AgSn3F9 (space group Cc) was studied in ML-r2SCAN+U shifted to the HSE06 gap, where its refractive index at long wavelengths equals 1.67.